Properties predicted by machine learning for known or invented materials.

| crystal | symmetry | method | bulk modulus K [GPa] |
|---|---|---|---|
| AlLiMo<sub>4</sub>S<sub>8</sub> | F-43m | ML-r2SCAN+U | 94 |
| LuHf2N3 | C2/m | ML-DFT (r2SCAN) | 254 |
| Ba<sub>4</sub>P<sub>2</sub>Te | Pnma | ML-r2SCAN+rVV10 | 31 |
| Ba<sub>4</sub>GaMg<sub>3</sub> | P4/mmm | ML-DFT (r2SCAN) | 18 |